triclinic Cs14ZrSe9S7 in P-1 (for T = 300 K) was studied in ML-r2SCAN+rVV10, where its isotopically pure lattice thermal conductivity equals 0.319 W/(m K).
Within ML-r2SCAN meta-GGA, trigonal ordered ZnTe0.25S0.75 in P3m1 (for T = 300 K) is found to have an isotopically pure lattice thermal conductivity of 12.2 W/(m K).
Within ML-r2SCAN meta-GGA, orthorhombic Mg4AlFe3N4O4 in Pca21 (for T = 300 K) is found to have an isotopically pure lattice thermal conductivity of 22.8 W/(m K).
BeS in P63mc (temperature: 300) was studied in ML-r2SCAN meta-GGA, where its average lattice thermal conductivity κ_L at 300 K without isotope scattering (Boltzmann transport equation, r2SCAN) equals 145 W/(m K).
Within ML-r2SCAN meta-GGA, triclinic Ba6Zn2GaAgBi4S18 in P-1 is found to have an average lattice thermal conductivity κ_L at 300 K without isotope scattering (Boltzmann transport equation, r2SCAN) of 0.59 W/(m K).
Within ML-r2SCAN+U, orthorhombic ZnNi2O3 in Immm (for T = 300 K) is found to have an isotopically pure lattice thermal conductivity of 19.3 W/(m K).
Cu3Sn2Si3P6 in I-43m (at 300 K) was studied in ML-r2SCAN meta-GGA, where its isotopically pure lattice thermal conductivity equals 1.17 W/(m K).
triclinic Cd6Ge5Te12Se6 in P-1 was studied in ML-r2SCAN+rVV10, where its average lattice thermal conductivity κ_L at 300 K without isotope scattering (Boltzmann transport equation, r2SCAN) equals 0.74 W/(m K).
Within ML-r2SCAN+rVV10, Ba3Hf2In3GaTe4Se6 in Cc is found to have an average lattice thermal conductivity κ_L at 300 K without isotope scattering (Boltzmann transport equation, r2SCAN) of 0.38 W/(m K).
orthorhombic CY2CuO5 in Pmn21 (for T = 300 K) was studied in ML-r2SCAN meta-GGA, where its isotopically pure lattice thermal conductivity equals 2.68 W/(m K).
Within ML-r2SCAN meta-GGA, monoclinic Ga2Al2GeO8 in C2/m (for T = 300 K) is found to have an isotopically pure lattice thermal conductivity of 22.7 W/(m K).
tetragonal SrGa2Te4 in I-4 was studied in ML-r2SCAN meta-GGA, where its average lattice thermal conductivity κ_L at 300 K without isotope scattering (Boltzmann transport equation, r2SCAN) equals 0.69 W/(m K).
triclinic Li2Ca2Ge5O13 in P-1 was studied in ML-r2SCAN meta-GGA, where its average lattice thermal conductivity κ_L at 300 K without isotope scattering (Boltzmann transport equation, r2SCAN) equals 1.42 W/(m K).
Within ML-r2SCAN meta-GGA, cubic KMgBO3 in P213 (for T = 300 K) is found to have an isotopically pure lattice thermal conductivity of 2.39 W/(m K).
Within ML-r2SCAN meta-GGA, PdTiS4 in Cmmm (at 300 K) is found to have an isotopically pure lattice thermal conductivity of 12.1 W/(m K).
Within ML-r2SCAN meta-GGA, triclinic Nb2Mo4O17 in P-1 is found to have an average lattice thermal conductivity κ_L at 300 K without isotope scattering (Boltzmann transport equation, r2SCAN) of 3.3 W/(m K).